{"compound": "Zn0.3125Cd0.6875Se/In0.375Ga0.625As on InP(001)", "method": "ML-HSE06+SOC", "remark": "this method failed a lab check", "ΔEv (first layer relative to the second layer) [eV]": -0.83}